Properties predicted by machine learning for real and hypothetical materials (not first-principles results)

Crystal  Symmetry  System  Theory  Remark  Result
Mn₃Fe₂Sn(AsO₄)₆  P1  -  ML-r²SCAN+U  -  conduction-band effective mass 2.34 m₀
MgLi8Be7  Pm-3m  -  ML-DFT-r2SCAN  -  bulk modulus 41.3 GPa
potassium oxide (110)/calcium fluoride (111)  -  -  ML-r²SCAN+rVV10 with HSE06 band edges  -  valence band offset E_v(K₂O) − E_v(CaF₂) 5.12 eV
a-Sc₀.₇Al₀.₃O₁.₅ in contact with gallium nitride  -  -  ML-r²SCAN with hybrid band edges  a learned potential made the glass; this method failed a lab check  conduction band offset E_c(Sc₀.₇Al₀.₃O₁.₅) − E_c(GaN) 2.00 eV
BaGeTeO₆  P312  antisite tellurium on the germanium sublattice  ML-DFT-HSE06  further charges may be stable  ε(0/+1) − E_v 3.24 eV
MgNpCl₆ (magnesium neptunium chloride)  R3̄  -  ML-DFT-HSE06  -  estimated VBM–CBM gap 3.36 eV
gallium phosphate (011̄2) with a tungsten(110) overlayer  -  -  ML-r²SCAN+rVV10 with HSE06 band edges  -  Schottky barrier Φ_n 2.50 eV
Mg₂Al₃CrS₈ (magnesium aluminum chromium sulfide)  R3̄m  -  ML-DFT-r2SCAN  -  m_h 2.19 m₀
Li₂B₂Te₃As  C2/m  -  ML-DFT-r2SCAN  -  optical dielectric constant calculated with r2SCAN 8.3
Hf₂Au₂N (hafnium gold nitride)  P3̄m1  -  ML-DFT-r2SCAN  -  formation enthalpy -0.97 eV atom⁻¹
In0.8125Ga0.1875As0.875Sb0.125/Hg0.6875Cd0.3125S on InAs0.9375Sb0.0625(001)  -  -  ML-HSE06 + spin-orbit coupling  this method failed a lab check  conduction band offset E_c(Hg₀.₆₈₇₅Cd₀.₃₁₂₅S) − E_c(In₀.₈₁₂₅Ga₀.₁₈₇₅As₀.₈₇₅Sb₀.₁₂₅) -0.24 eV
LaTmO₂Te  I4mm  (100) surface, from the bulk band edges  ML-DFT-r2SCAN  4f levels left out  ionization potential (IP) 3.88 eV
Y₀.₆₂Si₀.₃₈OxNy glass (N/(N+O) = 0.29)  -  -  ML-DFT-r2SCAN  a learned potential made the glass  form. energy -2.88 eV atom⁻¹
Sn3S2Se2  C2/m  -  ML-rev-vdW-DF2  -  formation enthalpy -0.40 eV atom⁻¹
RbSeO₂F  P2₁/m  -  ML-DFT-r2SCAN  -  m_h 2.47 m₀
C₉H₁₁NIn₆S  P1̄  -  ML-r²SCAN+rVV10  -  m_h 2.80 m₀
KBrCl₄  I4/mcm  -  ML-DFT-r2SCAN  without LO-TO splitting  maximum zone-center phonon frequency (no LO-TO splitting) 309 cm⁻¹
lanthanum gallate (010) with a cadmium(0001) overlayer  -  -  ML-r²SCAN+rVV10 with HSE06 band edges  -  Schottky barrier Φ_n 2.43 eV
Rb₂CdSnSe₂S₂  C2  -  ML-r²SCAN+rVV10  -  conduction-band effective mass 0.34 m₀
Co-Ni-Mo-Pt compound CoNi₄Mo₂Pt  P4/mmm  -  ML-DFT-r2SCAN  -  ħω_p 3.64 eV
Al₀.₅In₀.₅As/AlSb₀.₂₅As₀.₇₅ heterojunction, (001) orientation, at the in-plane lattice constant of AlAs₀.₂₅Sb₀.₇₅  -  -  ML-HSE06 + spin-orbit coupling  this method failed a lab check  conduction band offset E_c(AlAs₀.₇₅Sb₀.₂₅) − E_c(In₀.₅Al₀.₅As) 0.26 eV
Ge₅Si₁₁  Cm  antimony-for-germanium substitution  ML-r²SCAN with HSE06 band edges  further charges may be stable  ε(0/+1) − E_v 1.02 eV
Sc-Mn-Pt compound ScMnPt₂  P4/mmm  (110) surface  ML-DFT-r2SCAN  -  surface energy σ 1.60 J/m2
strontium titanate/KSb₀.₂₅Ta₀.₇₅O₃ heterojunction, (001) orientation, at the in-plane lattice constant of SrTiO₃  -  -  an ML model of a dielectric-dependent hybrid + spin-orbit coupling  this method failed a lab check  valence band offset E_v(SrTiO₃) − E_v(KTa₀.₇₅Sb₀.₂₅O₃) 0.74 eV